Rough figures, taken from calculations and perturbed at random

approximate r2SCAN predicts that diffusing Br interstitials carrying total charge +1 in HfSiO4 [I41/amd] (zircon-type) has a migration energy (along [0 0 1]) of 0.31 eV.